Predictions of a model fitted to DFT for possibly hypothetical materials.

Compound & Symmetry & System & Method & Remark & Result \\
\hline
Cu2ScAlO4 & C2/c & nitrogen-for-oxygen substitution & ML-r²SCAN+rVV10 with HSE06 band edges & further charges may be stable & (0/-) defect level above the top of the valence band 0.7 eV \\
quartz-structured GeO2 (0001)/TiAl (101) interface & - & - & ML-r²SCAN+rVV10 with HSE06 band edges & - & n-type Schottky barrier height 0.6 eV \\
Tl2SrS2 & R-3m & sulfur-on-thallium antisite defect, in the growth that favours it most & ML-r²SCAN with HSE06 band edges & further charges may be stable & energy of defect formation with the Fermi level at the gap centre 0.9 eV \\
melt-quenched amorphous SiO2-B2O3-MgO (25.8 mol% B2O3 and 12.6 mol% MgO, balance SiO2) & - & - & ML-r²SCAN with HSE06's shift & a learned potential made the glass; this method failed a lab check & predicted band gap energy by the Tauc method 7.5 eV \\
HfZrGe2 & P-3m1 & neutral vacancy on the hafnium sublattice, Hf-rich & ML-r²SCAN & - & formation energy 3.3 eV \\
Fr3YBiSb & Pbcm & - & ML-HSE & - & predicted electronic band gap 1.0 eV \\
Gd2Ta2O7Cl2 & C2/m & - & ML-r²SCAN & - & hole effective mass 2.8 m_e \\
(001) Rh8ZnSi3 surface & Pm & - & ML-r²SCAN & - & surface energy γ 2.0 J/m^2 \\
orthorhombic NdRhO3 (100) with a cubic CaO (100) overlayer & - & - & ML-r²SCAN+rVV10 with HSE06 band edges & 4f levels left out & valence band offset ΔEv (positive if lower in NdRhO3) -0.7 eV \\
Ba5CuO6 & C2/m & (10-1) surface & ML-r²SCAN & - & surface energy γ 0.4 J/m^2 \\
Zr3Mn6InAu2 & Immm & - & ML-r²SCAN & - & B0 98 GPa \\
Fm-3m Au(110) on I-42d CuScS2(110), fit 2 & - & - & ML-r²SCAN+rVV10 with HSE06 band edges & this method failed a lab check & n-type Schottky barrier height 1.2 eV \\
crystalline NbY electrode on amorphous Al2O3, with 2 O/nm² at the interface & - & - & ML-r²SCAN & a learned potential made the glass & rigid work of separation 3.8 J/m^2 \\
F-43m GaP(111)B on Fm-3m Li2Te(111) & - & - & ML-r²SCAN+rVV10 with HSE06 band edges & - & valence band offset ΔEv (positive if lower in Li2Te) 0.6 eV \\
CaZr(PO4)2 & P2_1 & samarium-for-calcium substitution & ML-HSE & further charges may be stable; 4f levels left out & (+/0) defect level above the top of the valence band 5.1 eV \\
Ga2AsSb (001) contacted by PtGe & - & - & ML-r²SCAN & - & areal energy density of the interface 0.5 J/m^2 \\
interface of LaSc0.5Lu0.5O3 with PbTiO3, coherently strained to (001)-oriented LaScO3 & - & - & an ML model of a dielectric-dependent hybrid + spin-orbit coupling & this method failed a lab check & conduction band offset ΔEc (positive if lower in LaSc0.5Lu0.5O3) -3.2 eV \\
CaCu2SnSbTe4 & Cm & - & ML-r²SCAN+rVV10 & without LO-TO splitting & highest phonon wavenumber at q = 0 (without LO–TO splitting) 194 1/cm \\
Mo3Ga electrode on amorphous Al2O3 & - & - & ML-r²SCAN & a learned potential made the glass & rigid work of separation 1.2 J/m^2 \\
Zn5Co2O8 & R3m & - & ML-r²SCAN+U & - & predicted electronic band gap 0.8 eV \\
IrCu electrode on amorphous HfO2 & - & - & ML-r²SCAN & a learned potential made the glass & rigid work of separation 1.7 J/m^2 \\
Mg2PdZn & Cmcm & - & ML-r²SCAN & - & B0 75 GPa \\
InGaSb2 & Pmc2_1 & - & ML-r²SCAN+rVV10 & - & predicted electronic band gap 0.1 eV \\
Y3Ni2Os4 & Cmcm & - & ML-r²SCAN, quasi-harmonic to first order & - & r2SCAN-calculated average linear thermal expansivity at T = 300 K 7 ppm/°C \\